# Values estimated by a neural network for real and hypothetical materials (not calculations)

ML-DFT (r2SCAN) run on Y (space group Im3̄m, no. 229), dilute solid solution of chromium finished: dissolution energy from the elemental solute = 0.75 eV
ML-DFT (r2SCAN) run on LaCuSi (space group P6₃/mmc, no. 194), (101̄4) surface plane finished: workfunction = 3.22 eV